Within ML-DFT (r2SCAN), monoclinic Yb<sub>2</sub>Cu(BO<sub>3</sub>)<sub>2</sub> in C2/m is found to have a ΔE<sub>f</sub> of -2.67 eV per atom.
The (010) surface plane of Ba₃ThF₁₀ (barium thorium fluoride) in Cmcm (from the bulk band edges) was studied in ML-hybrid DFT (HSE06), where its IP equals 9.61 eV.
Within ML-r²SCAN+rVV10 with HSE06 band edges, monolayer ZrNCl on Cd(0001) (remark: this method failed a lab check) is found to have a Schottky barrier Φ<sub>n</sub> of 0.12 eV.
orthorhombic RbBi<sub>16</sub>Cu<sub>7</sub>O<sub>48</sub> in Fmmm was studied in ML-DFT (PBEsol), where its bulk modulus equals 134 GPa.